Machine-learning estimates, not calculations

Task: estimate the surrogate r2SCAN+rVV10 result for tetragonal Sm2O2Te (101) covered by tetragonal FeNi (101) (remark: this method failed a lab check: work of separation).
Answer: separation work 1.5 J m⁻²

Q: What does surrogate r2SCAN+rVV10 give for R-3m MgAl2Se4(0001) on R-3m Bi2Te2Se(0001)?
A: The separation work is 0.2 J m⁻².